Estimates for ideal, clean interfaces

Compound & Method & Remark & Work of separation W_sep [J/m^2] \\
\hline
DyH2(110) (Fm-3m)/SrMnO3(100) (Pm-3m) & ML-r2SCAN+rVV10 & this method failed a lab check: work of separation & 3.13 \\
Li(100) (Im-3m)/GdVO4(110) (I4_1/amd) & ML-r2SCAN+rVV10 & this method failed a lab check: work of separation & 1.5 \\
RuTe2(100) (Pa-3)/YPtSb(100) (F-43m) & ML-r2SCAN+rVV10 & - & 1.43 \\
Bi2Ru2O7(111) (Fd-3m)/SrCl2(111) (Fm-3m) & ML-r2SCAN+rVV10 & this method failed a lab check: work of separation & 0.4 \\
Cmcm VB(010) on Fd-3m HfW2(110) & ML-r2SCAN+rVV10 & - & 5.54 \\
Nb2B3(010) (Cmcm)/Ga2Te5(101) (I4/m) & ML-r2SCAN+rVV10 & this method failed a lab check: work of separation & 2.7 \\
Fm-3m Au(100) on P63/mmc NbSe2(0001) & ML-r2SCAN+rVV10 & - & 1.25 \\
WN(10-10) (P-6m2)/InAs(100) (F-43m) & ML-r2SCAN+rVV10 & this method failed a lab check: work of separation & 0.55 \\
W(110) (Pm-3n)/InBi(102) (P4/nmm) & ML-r2SCAN+rVV10 & - & 2.7 \\
Pd3S(111) (Cmcm)/CoGe2(110) (Cmce) & ML-r2SCAN+rVV10 & - & 3.15 \\
TaNi2(001) (I4/mmm)/In(001) (I4/mmm) & ML-r2SCAN+rVV10 & - & 2.73 \\
Ni3S2(10-11) (R32)/Ni3Sn4(100) (C2/m) & ML-r2SCAN+rVV10 & - & 2.14 \\
Pt(001) on SiO2(001) (α-cristobalite structure) & ML-r2SCAN+rVV10 & this method failed a lab check: a work of adhesion's change between two substrates & 1.85 \\
TiSi2(010) (Cmcm)/K2S(110) (Fm-3m) & ML-r2SCAN+rVV10 & this method failed a lab check: work of separation & 0.73 \\
Pt2Si3(0001) (P6_3/mmc)/Pd(111) (Fm-3m) & ML-r2SCAN+rVV10 & - & 4.32 \\
Ta(110) on a ThO2(110) substrate & ML-r2SCAN+rVV10 & this method failed a lab check: a work of adhesion's change between two substrates & 1.6 \\
TiAl3(101) (I4/mmm)/YCu5(0001) (P6/mmm) & ML-r2SCAN+rVV10 & - & 3.32 \\
R-3m Sb(0001) on Fm-3m Na2Se(111) & ML-r2SCAN+rVV10 & this method failed a lab check: work of separation & 0.25 \\
Y3Ge4(001) (Cmcm)/ZrTe3(001) (P2_1/m) & ML-r2SCAN+rVV10 & - & 1.05 \\
In(001) (I4/mmm)/Os(0001) (P6_3/mmc) & ML-r2SCAN+rVV10 & - & 2.88 \\
P63/mcm Ta5N6(10-10) on Pnma NiGe(001) & ML-r2SCAN+rVV10 & - & 2.85 \\
MnAs(10-10) (P6_3/mmc)/LaGaO3(100) (Pnma) & ML-r2SCAN+rVV10 & this method failed a lab check: work of separation & 1.18 \\
Cmcm TlI(010) on P63/mmc Na3As(10-10) & ML-r2SCAN+rVV10 & - & 0.37 \\
NiSb2(010) (Pnnm)/TiTc(110) (Pm-3m) & ML-r2SCAN+rVV10 & - & 2.49 \\
Pt5Se4(001) (P2_1/c)/Pd(111) (Fm-3m) & ML-r2SCAN+rVV10 & - & 2.17 \\
InAs(100) (F-43m)/ZnRh2O4(100) (Fd-3m) & ML-r2SCAN+rVV10 & - & 2.47 \\
Al(111) (Fm-3m)/SrO(100) (Fm-3m) & ML-r2SCAN+rVV10 & this method failed a lab check: work of separation & 1.04 \\
Na(111) (Im-3m)/K2S(111) (Fm-3m) & ML-r2SCAN+rVV10 & this method failed a lab check: work of separation & 0.3 \\
4H SiC(11-20)/LiH(100) (Fm-3m) & ML-r2SCAN+rVV10 & - & 1.54 \\
Hf2Ge(101) (I4/mcm)/Ti(0001) (P6_3/mmc) & ML-r2SCAN+rVV10 & - & 3.78 \\
Pd(001) on a Ti2N(101) substrate & ML-r2SCAN+rVV10 & this method has passed no lab check, and failed one on pairs that react & 4.05 \\
Im-3m W(110) on F-43m LiZnN(110) & ML-r2SCAN+rVV10 & this method failed a lab check: work of separation & 2.85 \\